Neither calculated nor measured, every value below is a machine-learned model's estimate of what the named method would find. Some random noise has been added.

Note that the ML-predicted r2SCAN meta-GGA relaxed work of separation (cost per unit area of detaching the film, with the impurity on the more favourable face) for the interface between TiN(001) and TiSi2(001) (C49 structure) containing 1.3e15 O atoms per square centimetre (remark: not checked against measurements) is 1.2 J m-2.
If you need the relaxed work of separation (cost per unit area of detaching the film, with the impurity on the more favourable face) for the Sn(100)/ZrN(001) (rock salt structure) interface after the addition of 1.9e14 atoms/cm² of Cl (remark: not checked against measurements), ML-predicted r2SCAN meta-GGA gives 0.5 J m-2.
The predicted separation energy per unit area (after relaxation, impurity kept on the side that minimizes the energy) for the interface between Pt(001) and WO3(010) (monoclinic tungsten trioxide structure) containing 3.6 atoms of S per square nanometre (remark: not checked against measurements), using ML-predicted r2SCAN meta-GGA, is 0.1 J m-2.
The predicted relaxed film-substrate work of separation for Al(111)/TaB(111) (CrB structure) with an amount of F equivalent to 0.42 ML between film and substrate (remark: not checked against measurements), using ML-predicted r2SCAN meta-GGA, is 2.05 J m-2.
Result for the Co(0001)/Sr-ended SrHfO3(101) (orthorhombic perovskite structure) junction incorporating 3.8 atoms of N per square nanometre (remark: not checked against measurements), ML-predicted r2SCAN meta-GGA level, interfacial work of separation (both surfaces relaxed, impurity retained by the one that binds it more strongly): 1.0 J m-2.
For the relaxed separation energy per unit area of the Bi(0001)/B-ended HfB2(0001) (aluminium diboride structure) junction incorporating 11.8 atoms/nm² of B (remark: not checked against measurements), ML-predicted r2SCAN meta-GGA yields 0.18 J m-2.
In this work, the relaxed adhesion energy (work per area to split the interface, minimized over which surface keeps the impurity) for the Bi(0001)/NiGe(011) (MnP structure) junction incorporating 4.2 atoms/nm² of O (remark: this method has passed no lab check, and failed one on pairs that react) at the ML-predicted r²SCAN+rVV10 level is about 1.1 J m-2.
